Surrogate-model predictions for materials that may not exist:

[ML-r2SCAN+U] tetragonal Bi2MnO6Zn in P4mm, #99: largest magnetic moment from the spin density integrated over an atomic sphere = 2.48 μB
[ML-DFT (r2SCAN)] Ti8V3ZnSb2Rh6 in F-43m: largest magnetic moment from the spin density integrated over an atomic sphere = 1.51 μB
[ML-r2SCAN+U+rVV10] monoclinic ClHMnO in C2/m, #12: largest magnetic moment from the spin density integrated over an atomic sphere = 4.28 μB
[ML-DFT (r2SCAN)] monoclinic AlNi2Y8 in C2/m, #12: largest magnetic moment from the spin density integrated over an atomic sphere = 0.15 μB
[ML-DFT (r2SCAN)] hexagonal EuFeOS in P63mc, #186: largest magnetic moment from the spin density integrated over an atomic sphere = 6.45 μB
[ML-DFT (r2SCAN)] rhombohedral HfMnN6VY3 in R-3m, #166: largest magnetic moment from the spin density integrated over an atomic sphere = 3.64 μB
[ML-DFT (r2SCAN)] hexagonal Co7Ga2Rh21Ru2 in P63mc, #186: largest magnetic moment from the spin density integrated over an atomic sphere = 2.25 μB
[ML-DFT (r2SCAN)] Cr2NbIr in Immm: largest magnetic moment from the spin density integrated over an atomic sphere = 2.45 μB
[ML-DFT (r2SCAN)] orthorhombic Cu4Fe2V3 in Cmmm, #65: largest magnetic moment from the spin density integrated over an atomic sphere = 2.37 μB
[ML-DFT (r2SCAN)] HfCoRhPd in Pmmm: largest magnetic moment from the spin density integrated over an atomic sphere = 1.89 μB
[ML-r2SCAN+rVV10] tetragonal KLiMnS2 in I-4m2, #119: largest magnetic moment from the spin density integrated over an atomic sphere = 4.06 μB
[ML-r2SCAN+U] NaMg2Cr2AgF12 in P-6m2: largest magnetic moment from the spin density integrated over an atomic sphere = 2.39 μB
[ML-DFT (r2SCAN)] hexagonal CoLi2Si3 in P63/mmc, #194: largest magnetic moment from the spin density integrated over an atomic sphere = 0.54 μB
[ML-r2SCAN+U] tetragonal GaO3V in I4/mcm, #140: largest magnetic moment from the spin density integrated over an atomic sphere = 1.52 μB
[ML-DFT (r2SCAN)] hexagonal C3Co4Mn4Se4Te in P6/mmm, #191: largest magnetic moment from the spin density integrated over an atomic sphere = 3.56 μB
[ML-DFT (r2SCAN)] orthorhombic EuLu2O4 in Pnma, #62: largest magnetic moment from the spin density integrated over an atomic sphere = 6.65 μB
[ML-DFT (r2SCAN)] V12RhPd3 in Pmmm: largest magnetic moment from the spin density integrated over an atomic sphere = 0.83 μB
[ML-DFT (r2SCAN)] orthorhombic CoGa4Y in Pmma, #51: largest magnetic moment from the spin density integrated over an atomic sphere = 0.38 μB
[ML-DFT (r2SCAN)] cubic CuGeTiZn in F-43m, #216: largest magnetic moment from the spin density integrated over an atomic sphere = 0.50 μB
[ML-DFT (r2SCAN)] V2Ni3Ge3 in Pmmm: largest magnetic moment from the spin density integrated over an atomic sphere = 1.36 μB
[ML-DFT (r2SCAN)] Co16Si7Zr6 G phase: largest magnetic moment from the spin density integrated over an atomic sphere = 1.24 μB
[ML-r2SCAN+U] monoclinic O12P3V2 in P21, #4: largest magnetic moment from the spin density integrated over an atomic sphere = 0.74 μB
[ML-DFT (r2SCAN)] tetragonal Ir2LaTaTi in I-4m2, #119: largest magnetic moment from the spin density integrated over an atomic sphere = 0.23 μB
[ML-DFT (r2SCAN)] LaPuMn2Sb2O2 in C2/m: largest magnetic moment from the spin density integrated over an atomic sphere = 4.25 μB